# Output of a DFT surrogate

Ni2V2O7 (Cmcm, #63) by ML-r²SCAN+U+rVV10 → formation energy -1.91 eV atom⁻¹
Ca5Sc3Se8 (R-3m, #166) by ML-r²SCAN+rVV10 → estimated band gap 0.00 eV
K7Ta8SiN17 (P3, #143) by ML-r²SCAN → formation energy -1.07 eV atom⁻¹
Ca3PbSe4 (P2/c), Se vacancy, in the growth that favours it most by ML-r²SCAN+rVV10 with HSE06 band edges (remark: further charges may be stable) → defect formation energy E^f for a mid-gap Fermi level 2.18 eV
Re(0001)/ScN(001) stack by ML-r²SCAN+rVV10 (remark: this method failed a lab check) → work of separation 2.05 J/m^2
amorphous Si0.86Ge0.14O0.839N0.774 by ML-r²SCAN+rVV10 (remark: a learned potential made the glass) → formation energy -1.80 eV atom⁻¹
MoNb15B16 (Cmm2), (241) surface by ML-r²SCAN → γ_surf 3.24 J/m^2
Hf4RhNi (131) (Cmmm, #65) by ML-r²SCAN+rVV10 → vacuum work function 4.13 eV
TiTaVRh3Ge2As (Cm, #8) by ML-r²SCAN → formation energy -0.70 eV atom⁻¹
film of amorphous Zr0.9Hf0.1O2 on 4H-SiC by ML-r²SCAN with hybrid band edges (remark: a learned potential made the glass; this method failed a lab check) → electron barrier height 0.34 eV
Na2MgSi5O12 (P2/c, #13), sodium vacancy by ML-DD-RSH-CAM (remark: further charges may be stable) → (0/+) thermodynamic transition level above the valence band edge 1.12 eV
amorphous Si0.87La0.13O1.407N0.352 by ML-r²SCAN (remark: a learned potential made the glass) → formation energy -2.58 eV atom⁻¹